{"compound": "amorphous As7Se93", "method": "ML-r2SCAN with HSE06's shift", "remark": "a learned potential made the glass; this method failed a lab check", "predicted optical band gap Eg from the Tauc plot [eV]": 1.48}